{"compound": "SiGe (Ge content 93.75%)/SiGe (Ge content 71.875%) interface on Ge(001)", "method": "ML-HSE06 with spin–orbit coupling", "remark": "this method failed a lab check", "conduction band offset ΔE_c (positive if lower in Si₀.₀₆₂₅Ge₀.₉₃₇₅) [eV]": -0.12}
{"compound": "Mg₀.₃₇₅Cd₀.₀₆₂₅Zn₀.₅₆₂₅O/CdZnO (Cd content 18.75%) interface on GaN(0001)", "method": "ML-HSE06 with spin–orbit coupling", "remark": "this method failed a lab check", "conduction band offset ΔE_c (positive if lower in Mg₀.₃₇₅Cd₀.₀₆₂₅Zn₀.₅₆₂₅O) [eV]": -0.79}
{"compound": "In0.3125Al0.6875As0.9375Sb0.0625/GaAs0.625Sb0.375 on InP(001)", "method": "ML-HSE06 with spin–orbit coupling", "remark": "this method failed a lab check", "conduction band offset ΔE_c (positive if lower in In₀.₃₁₂₅Al₀.₆₈₇₅As₀.₉₃₇₅Sb₀.₀₆₂₅) [eV]": -0.36}
{"compound": "In₀.₃₁₂₅Al₀.₆₂₅Ga₀.₀₆₂₅As₀.₆₂₅P₀.₃₇₅/InGaAs (In content 18.75%) interface on GaAs(001)", "method": "ML-HSE06 with spin–orbit coupling", "remark": "this method failed a lab check", "conduction band offset ΔE_c (positive if lower in In₀.₃₁₂₅Al₀.₆₂₅Ga₀.₀₆₂₅As₀.₆₂₅P₀.₃₇₅) [eV]": -0.39}
{"compound": "MgS/In₀.₀₆₂₅Al₀.₆₂₅Ga₀.₃₁₂₅As interface on InSb(110)", "method": "ML-HSE06 with spin–orbit coupling", "remark": "this method failed a lab check", "conduction band offset ΔE_c (positive if lower in MgS) [eV]": -0.58}
{"compound": "CdSeTe (Te content 6.25%)/InPSb (Sb content 31.25%) interface on MgS₀.₅Te₀.₅(110)", "method": "ML-HSE06 with spin–orbit coupling", "remark": "this method failed a lab check", "conduction band offset ΔE_c (positive if lower in CdSe₀.₉₃₇₅Te₀.₀₆₂₅) [eV]": 0.08}
{"compound": "CdSe/Si0.34375Ge0.625Sn0.03125 on Ge(110)", "method": "ML-HSE06 with spin–orbit coupling", "remark": "this method failed a lab check", "conduction band offset ΔE_c (positive if lower in CdSe) [eV]": 0.51}
{"compound": "AlAs/Al₀.₂₅Ga₀.₇₅As₀.₅₆₂₅Sb₀.₄₃₇₅ interface on GaP(001)", "method": "ML-HSE06 with spin–orbit coupling", "remark": "this method failed a lab check", "conduction band offset ΔE_c (positive if lower in AlAs) [eV]": 0.24}